These calculated values have been blurred a little, so none is exact

- monoclinic HfO2 (P21/c), interstitial N atom as a nearest neighbour of the N interstitial: approximate HSE06 (remark: the host may rearrange around N_i–N_i(-4); N_i–N_i(-4) may not be converged; N_i–N_i(-6) can rearrange into a lower defect; N_i–N_i(-6) is lower with its parts further apart; the host may rearrange around N_i–N_i(-6); N_i–N_i(-6) may not be converged) (-4/-6) level measured from the valence band maximum 4.74 eV
- 2H-MoS2, F at a S site paired with Ta substituting for Mo: approximate HSE06 binding energy (attraction positive) for F_S(0) + Ta_Mo(-1) → F_S–Ta_Mo(-1) 0.4 eV
- bixbyite Sc2O3, Ti_Sc–V_Sc complex carrying total charge -2: approximate r2SCAN diffusion barrier (in all three dimensions) 2.88 eV
- monoclinic ZrO2, Nb_Zr substitution paired with Y in place of one Zr atom: approximate HSE06 transition level for -1/-2 relative to the VBM 4.68 eV
- wurtzite AlN, C on N's site next to Zr on Al's site: approximate HSE06 pair binding energy (C_N(-1) + Zr_Al(0) → C_N–Zr_Al(-1)) 0.07 eV
- rutile SnO2 (P42/mnm), Al substituting for Sn immediately neighbouring the In-on-Sn substitution: approximate HSE06 (remark: Al_Sn–In_Sn(+2) can rearrange into a lower defect; the host may rearrange around Al_Sn–In_Sn(+2)) charge-conserving binding energy for Al_Sn(+1) + In_Sn(+1) → Al_Sn–In_Sn(+2) 1.01 eV
- cubic diamond (C), Al on C's site next to Ge on C's site: approximate HSE06 neutral complex dissociation energy -1.1 eV
- 4H-SiC, P replacing a Si atom next to an extra, interstitial N atom: approximate HSE06 (remark: N_i can rearrange into a lower defect) Fermi-level-dependent binding energy at the conduction band's bottom 1.32 eV
- diamond cubic Si (Fd-3m), complex of P occupying one Si site and the Si monovacancy at nearest-neighbour separation: approximate HSE06 reaction energy gain for P_Si(+1) + v_Si(-1) → P_Si–v_Si(0) 1.26 eV
- Al2O3, 0 state of mobile interstitial Si, θ-phase: approximate HSE06 activation energy for migration (along [0 1 0]) 0.03 eV
- rutile GeO2, -2 state of the W_Ge–V_Ge complex: approximate r2SCAN migration barrier (along [0 0 1]) 3.94 eV
- bulk 2H-WS2, nearest-neighbor pair of a vacancy on the tungsten site and oxygen replacing a sulfur atom: approximate HSE06 pair binding energy (O_S(0) + v_W(0) → O_S–v_W(0)) 0.44 eV
- alpha-quartz SiO2 (P3221), As at a Si site next to Hf at a Si site: approximate HSE06 (remark: As_Si–Hf_Si(-1) has rearranged away from the named sites; the host may rearrange around As_Si–Hf_Si(-1)) energy lowering upon pairing, As_Si(-1) + Hf_Si(0) → As_Si–Hf_Si(-1) 0.96 eV
- TiO2, vacancy-mediated Hf_Ti (V_Ti partner) with charge -4, anatase: approximate HSE06 (remark: The r2SCAN search in 216 sites also met a path whose top is at only about 2.3 eV) activation energy for migration (within the (1 0 -1) plane) 2.64 eV
- zinc-blende GaAs, Be at a site normally held by Ga with the O-on-As substitution as its nearest neighbour: approximate HSE06 complex binding energy, Be_Ga(-1) + O_As(+1) → Be_Ga–O_As(0) 0.68 eV
- bixbyite In2O3, In monovacancy as a nearest neighbour of an interstitial F atom: approximate HSE06 (remark: v_In–F_i(0) can rearrange into a lower defect; the host may rearrange around v_In–F_i(0); v_In–F_i can rearrange into a lower defect; F_i can rearrange into a lower defect) binding energy for all-neutral constituents 1.24 eV